Estimated by a model fitted to DFT

[ML-estimated r2SCAN+rVV10] Pm3̄m TaIr₃ (110)/Pbam Bi₂Al₄O₉ (010) stack (remark: this method failed a lab check: work of separation): work of separation W_sep = 1.78 J m⁻²
[ML-estimated r2SCAN+rVV10] Pm3̄m SrHg (110)/Pm3̄m YMg (100) stack: work of separation W_sep = 1.49 J m⁻²
[ML-estimated r2SCAN+rVV10] P4/nmm HfSiS (001)/P4/nmm barium hydride chloride (001) stack (remark: this method failed a lab check: work of separation): work of separation W_sep = 0.26 J m⁻²
[ML-estimated r2SCAN+rVV10] P-3m1 Sb2Te(0001) on P-3m1 ZrS2(0001) (remark: this method failed a lab check: work of separation): work of separation W_sep = 0.3 J m⁻²
[ML-estimated r2SCAN+rVV10] P4₂/nmc zirconia (101)/P3̄m1 Li₂CeP₂ (0001) stack: work of separation W_sep = 0.67 J m⁻²
[ML-estimated r2SCAN+rVV10] P6₃/mmc cadmium (101̄0)/Fm3̄m rhodium (111) stack: work of separation W_sep = 2.93 J m⁻²
[ML-estimated r2SCAN+rVV10] P6₃/mmc holmium (101̄1)/P4/mmm CoPt (001) stack: work of separation W_sep = 4.4 J m⁻²
[ML-estimated r2SCAN+rVV10] P6₃/mmc ruthenium (101̄0)/P6₃/m praseodymium bromide (101̄1) stack (remark: this method failed a lab check: work of separation): work of separation W_sep = 0.94 J m⁻²
[ML-estimated r2SCAN+rVV10] P42/mnm MgF2(101) on P-3m1 SrMg2N2(10-11): work of separation W_sep = 0.94 J m⁻²
[ML-estimated r2SCAN+rVV10] Pca2₁ zirconia (100)/R3̄m Sb₂Te₂Se (0001) stack: work of separation W_sep = 0.32 J m⁻²
[ML-estimated r2SCAN+rVV10] P2₁3 cobalt monosilicide (110)/I4/mmm Hf₃Te₂ (001) stack: work of separation W_sep = 0.5 J m⁻²
[ML-estimated r2SCAN+rVV10] Ir(111) on Sb2O3(100) (valentinite structure) (remark: this method failed a lab check: a work of adhesion's change between two substrates): work of separation W_sep = 0.77 J m⁻²
[ML-estimated r2SCAN+rVV10] Im3̄m tantalum (111)/Fm3̄m aluminum (111) stack: work of separation W_sep = 4.06 J m⁻²
[ML-estimated r2SCAN+rVV10] Fd3̄m YNi₂ (100)/Pm3̄m Sr₃SnO (110) stack: work of separation W_sep = 1.55 J m⁻²
[ML-estimated r2SCAN+rVV10] Fm3̄m PaAs (100)/Pm3̄m LiTl (111) stack: work of separation W_sep = 1.24 J m⁻²
[ML-estimated r2SCAN+rVV10] F4̄3m zinc telluride (110)/Fm3̄m potassium iodide (110) stack: work of separation W_sep = 0.2 J m⁻²
[ML-estimated r2SCAN+rVV10] P213 RhSi(110) on I4/mmm WSi2(001): work of separation W_sep = 3.01 J m⁻²
[ML-estimated r2SCAN+rVV10] I4/mcm dinickel boride (101)/Pm3̄m YPt₃ (110) stack: work of separation W_sep = 4.09 J m⁻²
[ML-estimated r2SCAN+rVV10] Fm3̄m cobalt (111)/P3̄m1 platinum ditelluride (0001) stack: work of separation W_sep = 1.75 J m⁻²
[ML-estimated r2SCAN+rVV10] Fm3̄m yttrium dodecaboride (100)/R3̄m Bi₂GeTe₄ (0001) stack (remark: this method failed a lab check: work of separation): work of separation W_sep = 0.59 J m⁻²
[ML-estimated r2SCAN+rVV10] I4/mmm diplatinum silicide (100)/Pbcm CaNb₂O₄ (100) stack (remark: this method failed a lab check: work of separation): work of separation W_sep = 1.88 J m⁻²
[ML-estimated r2SCAN+rVV10] Fm3̄m lead selenide (110)/R3̄ Ba₂BiSbO₆ (101̄4) stack: work of separation W_sep = 0.59 J m⁻²
[ML-estimated r2SCAN+rVV10] Fm-3m PrH2(111) on Fd-3m Ge(111) (remark: this method failed a lab check: work of separation): work of separation W_sep = 2.03 J m⁻²
[ML-estimated r2SCAN+rVV10] Fd3̄m LaRu₂ (110)/F4̄3m ErAuSn (110) stack (remark: this method failed a lab check: work of separation): work of separation W_sep = 2.96 J m⁻²
[ML-estimated r2SCAN+rVV10] Fm-3m Au(111) on F-43m CuI(110) (remark: this method failed a lab check: work of separation): work of separation W_sep = 0.73 J m⁻²
[ML-estimated r2SCAN+rVV10] Pm-3m PdCu3(100) on Pm-3m TiIr3(100): work of separation W_sep = 5.21 J m⁻²
[ML-estimated r2SCAN+rVV10] P6₃mc molybdenum mononitride (101̄0)/P6₃/mmc AuSn (101̄0) stack: work of separation W_sep = 1.57 J m⁻²
[ML-estimated r2SCAN+rVV10] Pnma iron monoboride (110)/Cmcm barium zinc oxysulfide (010) stack (remark: this method failed a lab check: work of separation): work of separation W_sep = 0.86 J m⁻²
[ML-estimated r2SCAN+rVV10] P6₃/mmc Ti₂GaN (0001)/P3̄m1 calcium magnesium nitride (0001) stack (remark: this method failed a lab check: work of separation): work of separation W_sep = 1.25 J m⁻²
[ML-estimated r2SCAN+rVV10] Fm3̄m silver (110)/P2/c zinc tungstate (110) stack (remark: this method failed a lab check: work of separation): work of separation W_sep = 0.87 J m⁻²
[ML-estimated r2SCAN+rVV10] Fm3̄m potassium selenide (110)/Fm3̄m magnesium silicide (110) stack: work of separation W_sep = 0.66 J m⁻²
[ML-estimated r2SCAN+rVV10] R3̄m RbTmS₂ (0001)/F4̄3m cadmium sulfide (111)A stack: work of separation W_sep = 0.33 J m⁻²